According to ML-r2SCAN+rVV10, NiSnTe₃(101̄3) surface [P6₃/mmc, #194] has a work function Φ of 4.83 eV.